# Estimates from a network trained on simulations (not calculations)

Calculations on Ga16GeP7Pt16 in R-3m with ML-r2SCAN meta-GGA yield a plasma frequency of 3.44 eV.
Calculations on the (4-3-11) surface of Ca3Mg4 in R-3 with ML-r2SCAN meta-GGA yield a surface energy γ of 0.65 J m-2.
Calculations on a substitutional Cl impurity at the O site (ClO) in Li₃TaO₄ (lithium orthotantalate) in #15 (growth conditions giving the lowest defect formation energy) with ML-r²SCAN with HSE06 band edges (remark: further charges may be stable) yield a defect formation energy at mid-gap of 0.83 eV.
With ML-r²SCAN+rVV10, we obtain for ZnNiP₂S₆ in #4 a formation energy from the elements of -0.46 eV/atom.
Calculations on Ni₈₃Mo₁₂La₅ glass (at.%) with ML-r2SCAN meta-GGA (remark: a learned potential made the glass) yield a ΔE_form of 0.06 eV/atom.
Calculations on the (30-31) surface of Ca2Ti4AlGa6Pd5 in P6/mmm with ML-DFT (PBEsol) yield a surface energy γ of 1.51 J m-2.
With ML-r²SCAN with HSE06's shift, we obtain for amorphous As₄Te₄₇Se₄₉ (at.%) (remark: a learned potential made the glass; this method failed a lab check) a predicted Tauc gap of 0.75 eV.
Calculations on AgCu8Se6 in R-3 with ML-r²SCAN+rVV10 yield a formation energy from the elements of -0.13 eV/atom.
With ML-HSE06+SOC, we obtain for the InAlAs (In fraction 0.5625)/Al₀.₂₅Ga₀.₇₅As₀.₅Sb₀.₅ interface, coherently strained to (001)-oriented InP (remark: this method failed a lab check) a VBO (first layer relative to the second layer) of -0.52 eV.
With ML-r²SCAN+rVV10 with HSE06 band edges, we obtain for the Co₂Si(001)/CaWO₄(001) interface (remark: this method failed a lab check) an electron injection barrier of 1.14 eV.
With ML-r²SCAN+rVV10, we obtain for B and In on each other's sites in In2BP3 in I-4m2 (charge: 0) a site-exchange energy for two neighboring atoms of 0.93 eV.
Calculations on the (21-31) surface of LaCu3Se3 in P-31m with ML-RPBE yield an energy of adsorption of CH₃ (GGA-RPBE) of 1.58 eV.